Neural-network predictions for possibly hypothetical materials (not calculations).

With ML-PBEsol, we obtain for the (331) surface of YRu2As in Fm-3m a surface energy of 1.42 J/m².

Calculations on a (20-1)-oriented monoclinic GdWO4Cl surface in P2_1/c, No. 14 with ML-r²SCAN yield a surface energy of 0.43 J/m².